Formula & Symmetry & System & Method & Result \\
\hline
Ti₃CrSe₆ & R3̄ & - & ML-r2SCAN meta-GGA & bulk modulus 55 GPa \\
tetragonal AgInS₂(103)/tetragonal AcOCl(001) stack & - & - & ML-r²SCAN+rVV10 with HSE06 band edges & valence band offset ΔE_v (positive if lower in AcOCl) 1.56 eV \\
amorphous Ge24As8Te33Se35 & - & - & an ML model of a learned potential & dens. 4.68 g/cc \\
Zr3GeO & Cmcm & (010) surface & an ML model of the study of adsorption in HSE06+D4 (starting from r²SCAN's structures) & ΔE_O* (HSE06+D4) -3.03 eV \\
Zr2CuZn & P4/mmm & (100) surface & an ML model of the study of adsorption in HSE06 (starting from r²SCAN's structures) & OH adsorption energy (HSE06) -2.06 eV \\
InTlN₂ & P6₃mc & (N_In + In_N) defect complex, charge: 0 & ML-r²SCAN+rVV10 & total energy change on exchanging the positions of two nearby atoms 4.78 eV \\
AgGa₃Ti₉S₉ & P6₃/mmc & - & ML-r²SCAN+rVV10 & bulk modulus 106 GPa \\
ZnO(0001̄) covered by VSi₂ & - & - & ML-r2SCAN meta-GGA & interfacial energy γ 0.11 J/m2 \\